Estimates for ideal, clean interfaces

## monoclinic MoO$_{2}$(100) deposited on AlB2-type YSi$_{2}$(10-11)
estimated r²SCAN+rVV10 results
work of separation: 1.52 J/m²

## tetragonal Ni$_{3}$P(110) deposited on tetragonal Nb$_{3}$B$_{2}$(100)
estimated r²SCAN+rVV10 results
work of separation: 3.91 J/m²

## orthorhombic Zr$_{2}$Se(010) deposited on bcc V(111)
estimated r²SCAN+rVV10 results
work of separation: 3.54 J/m²

## cubic NiAl(110) deposited on tetragonal Nb$_{4}$O$_{5}$(100)
estimated r²SCAN+rVV10 results
work of separation: 2.76 J/m²

## monoclinic As$_{2}$Te$_{3}$(001) deposited on rhombohedral TlBiS$_{2}$(0001)
estimated r²SCAN+rVV10 results
work of separation: 0.3 J/m²

## rhombohedral Ni$_{3}$Se$_{2}$(10-11) deposited on α-V$_{3}$S(110)
estimated r²SCAN+rVV10 results
work of separation: 2.13 J/m²

## Fm-3m ThP(100) on Pnma Sb2S3(100)
estimated r²SCAN+rVV10 results
remark: this method failed a lab check: work of separation
work of separation: 0.98 J/m²

## zircon-type TaBO$_{4}$(110) deposited on cubic CsPbCl$_{3}$(100)
estimated r²SCAN+rVV10 results
work of separation: 0.41 J/m²

## trigonal Ti$_{6}$O(0001) deposited on orthorhombic BaI$_{2}$(001)
estimated r²SCAN+rVV10 results
remark: this method failed a lab check: work of separation
work of separation: 1 J/m²

## Fm-3m ZrB12(111) on I4/mmm MoSi2(110)
estimated r²SCAN+rVV10 results
work of separation: 4.03 J/m²

## Pm-3m RuAl(111) on P-3m1 Tm2O2S(0001)
estimated r²SCAN+rVV10 results
remark: this method failed a lab check: work of separation
work of separation: 1.99 J/m²

## Fm-3m HfN(100) on P42/mnm MgSb2O6(100)
estimated r²SCAN+rVV10 results
remark: this method failed a lab check: work of separation
work of separation: 3.53 J/m²

## orthorhombic CaTiO$_{3}$(100) deposited on cubic SrTiO$_{3}$(110)
estimated r²SCAN+rVV10 results
work of separation: 2.76 J/m²

## cubic YPt$_{3}$(100) deposited on monoclinic Ag$_{2}$SiS$_{3}$(001)
estimated r²SCAN+rVV10 results
remark: this method failed a lab check: work of separation
work of separation: 1.61 J/m²

## M'-GdTaO$_{4}$(001) deposited on rock-salt TmN(100)
estimated r²SCAN+rVV10 results
work of separation: 1.17 J/m²

## tetragonal Ti$_{2}$N(110) deposited on cubic NdSe(100)
estimated r²SCAN+rVV10 results
work of separation: 2.08 J/m²